Output of a DFT surrogate for materials that may not exist (not first-principles results):

| Formula | Theory | Remark | Conduction band offset ΔEc (positive if lower in the first layer) [eV] |
|---|---|---|---|
| AlSb/InP0.8125As0.1875 on InP(001) | ML-HSE06+SOC | this method failed a lab check | -0.66 |
| Al0.9375In0.0625As/Ga0.875Al0.125As on AlAs(001) | ML-HSE06+SOC | this method failed a lab check | -0.08 |
| InAs/Al0.6875In0.3125As on GaSb(001) | ML-HSE06+SOC | this method failed a lab check | 0.87 |
| CdTe/InSb0.125As0.875 on CdTe(001) | ML-HSE06+SOC | this method failed a lab check | -1.15 |
| In0.5625Al0.4375As0.4375P0.5625/In0.1875Al0.0625Ga0.75P on GaAs0.75Sb0.25(001) | ML-HSE06+SOC | this method failed a lab check | -0.14 |
| Al0.375Ga0.625Sb/CdS on GaAs(001) | ML-HSE06+SOC | this method failed a lab check | -0.67 |
| Ga0.5625In0.4375P/Al0.375In0.625As on GaAs(001) | ML-HSE06+SOC | this method failed a lab check | -0.26 |
| In0.125Al0.1875Ga0.6875As/Al0.75Ga0.25As0.8125P0.1875 on GaAs0.125P0.875(001) | ML-HSE06+SOC | this method failed a lab check | -0.22 |
| Ga0.25Al0.75N/In0.0625Al0.0625Ga0.875N on GaN(0001) | ML-HSE06+SOC | this method failed a lab check | -1.02 |
| Cd0.75Mg0.25Te/InSb on CdTe(001) | ML-HSE06+SOC | this method failed a lab check | -0.66 |
| Al0.5In0.5Sb/Ga0.5Al0.5Sb on In0.5Al0.5As0.25Sb0.75(001) | ML-HSE06+SOC | this method failed a lab check | -0.07 |
| InP/Zn0.75Mg0.25S0.5625Se0.4375 on In0.5Al0.5As(110) | ML-HSE06+SOC | this method failed a lab check | 0.17 |
| Zn0.5625Hg0.4375S/AlP on Al0.25Ga0.75As(110) | ML-HSE06+SOC | this method failed a lab check | 0.69 |
| In0.4375Ga0.5625As0.5625P0.4375/Ga0.9375Al0.0625Sb on GaSb(110) | ML-HSE06+SOC | this method failed a lab check | 0.92 |
| Cd0.9375Mg0.0625S0.5Se0.5/Hg0.25Mg0.75S0.625Te0.375 on MgSe0.8125Te0.1875(001) | ML-HSE06+SOC | this method failed a lab check | 0.44 |
| Al0.125Ga0.875As0.375Sb0.625/Hg0.25Zn0.75S0.5Se0.5 on ZnS0.4Te0.6(110) | ML-HSE06+SOC | this method failed a lab check | -0.64 |